## amorphous 58SiO2-18.3Ta2O5-23.7SrO (mol%)
ML-HSE06 results
remark: a learned potential made the glass
predicted electronic gap counting tail states: 5.10 eV